Output of a DFT surrogate for real and hypothetical materials:

| Crystal | Method | Remark | Result |
|---|---|---|---|
| phosphorus in copper at 750 K | ML-DFT (r2SCAN) | - | grain boundary segregation free energy -0.8 eV |
| SiC (110) (zinc blende type)–Ca (111) interface | ML-r²SCAN+rVV10 | this method failed a lab check | interface separation energy 2.4 J m-2 |
| cubic ScN (100) covered by antifluorite Ir2P (100) | ML-r²SCAN+rVV10 | this method failed a lab check | work of separation per unit area 2.9 J m-2 |
| melt-quenched amorphous Al0.17Si0.56H0.27 (ρ = 1.908 g/cm³) | ML-DFT (r2SCAN) | a learned potential made the glass | static relative permittivity 12 |